Predictions of a model fitted to DFT for possibly hypothetical materials (not simulated directly).

Cu12Ba9Si4Ge8 in P-3m1 by ML-DFT-r2SCAN => plasma frequency 2.49 eV
PtCaP2O7 in Imma by ML-DFT-r2SCAN => mean electron mass 2.74 electron masses
Si15.5Zn14.3Bi6.8Ga3.2O60.2 glass by ML-r²SCAN+rVV10 (remark: a learned potential made the glass) => density 4.87 g/cm³
TaCaNa5P4 in Cc by ML-DFT-r2SCAN => mean electron mass 1.26 electron masses
W2B/AlP (001) interface by ML-DFT-r2SCAN => interface energy 1.99 J/m²
body-centered cubic Nb (110) on top of chalcopyrite CuInTe2 (110) by ML-r²SCAN+rVV10 with HSE06 band edges (remark: this method failed a lab check) => electron barrier 0.14 eV
BiCrP2O8 in P-3m1 by ML-r²SCAN+U => shear modulus 59 GPa
In4Y2Sn6O15 in P2/c by ML-DFT-r2SCAN => energy of formation -1.96 eV per atom
amorphous SiO2/HfO2 stack with an oxide layer whose cations are 75% lithium and 25% radium by ML-DFT-r2SCAN (remark: a learned potential made the glass; this method failed a lab check; the HfO2 is largely crystalline) => threshold shift -1.036 V
Zn22.8Ga12.9Sn7.3O56.9 glass by ML-r²SCAN+rVV10 (remark: a learned potential made the glass) => density 5.72 g/cm³
ZnCu2Ca2O2S2 in I4/mmm by ML-DFT-r2SCAN => electronic permittivity 6.00
pyrite-type PdSb2 (100) on top of trigonal CaCd2As2 (0001) by ML-r²SCAN+rVV10 with HSE06 band edges (remark: this method failed a lab check) => electron barrier 0.90 eV
largely disordered CaTi on an a-HfO2 substrate by ML-DFT-r2SCAN (remark: a learned potential made the glass; this method failed a lab check) => effective work function 3.34 eV
B1 NdTe (100) on top of rhombohedral BaNiF6 (10-10) by ML-r²SCAN+rVV10 with HSE06 band edges (remark: this method failed a lab check; 4f levels left out) => electron barrier 0.48 eV
CuLaAs in P-3 by ML-DFT-r2SCAN => shear modulus 46.4 GPa
Cr4CoTe8 in P-3m1 by ML-DFT-r2SCAN => predicted band gap 0.00 eV
B4Br9Cl3O16 in R3 by ML-DFT-r2SCAN => bulk modulus 13.9 GPa
Y3Au2/6H-SiC (000-1) interface by ML-r²SCAN with HSE06 band edges (remark: this method failed a lab check) => electron barrier 1.47 eV
AlN/In0.0625Al0.375Ga0.5625N heterojunction, coherently strained to (0001)-oriented AlN by ML-HSE06 + SOC (remark: this method failed a lab check) => hole barrier from the first layer into the second -0.68 eV
BiYCdSe4 in P2/m, (1 1 1) surface plane by ML-r²SCAN+rVV10 => ionization potential 5.45 eV
Tc3Ga2Al5O11 in P4/nmm by ML-DFT-r2SCAN => predicted band gap 0.27 eV
HgF4 in C2/c by ML-r²SCAN+U+rVV10 and HSE06 => static permittivity 6.8
SiSe9 glass by ML-r²SCAN+D3 (remark: a learned potential made the glass) => formation energy -0.05 eV/atom
Te3S glass by ML-r²SCAN with HSE06's shift (remark: a learned potential made the glass; this method failed a lab check) => predicted Tauc gap 0.56 eV
β-Al0.5In0.25Ga1.25O3/β-AlGaO3 heterojunction, coherently strained to (−201)-oriented β-Al0.25Ga1.75O3 by an ML model of a dielectric-dependent hybrid + SOC (remark: this method failed a lab check) => electron barrier from the first layer into the second 0.58 eV
AgSnO5P in C2/c, (1 1 0) surface plane, from the bulk band edges by ML-DFT-r2SCAN => ionization potential 6.79 eV
BeCa2P2 in Cmc2_1 by an ML model of an optimally tuned hybrid with spin-orbit coupling => predicted band gap 1.62 eV
NbO(PO4) in P4/n, neutral O vacancy, O-rich by ML-r²SCANh => defect formation energy 4.82 eV
Mg2GeMoO6 in P-1 by ML-r²SCAN+U => predicted band gap 1.65 eV
AuPd7As2 in P4mm, (1 0 0) surface plane by ML-DFT-r2SCAN => work function 4.81 eV
Co(0001) on CaWO4(001) (scheelite structure) by ML-r²SCAN+rVV10 (remark: this method failed a lab check) => work of separation 0.76 J/m²
GeOS in P-3m1, (0001) surface by ML-r²SCAN+rVV10 => ionization potential 7.16 eV